Machine-learning estimates, not calculations

1. monoclinic HfO2, Fe_Hf-N_O complex: ML-estimated HSE06 binding energy (positive if they attract) (between neutral defects) 1.63 eV
2. 4H-SiC, Li occupying one Si site and a single H interstitial on neighbouring sites: ML-predicted HSE06 energy lowering upon pairing, Li_Si(0) + H_i(+1) → Li_Si–H_i(+1) 1.81 eV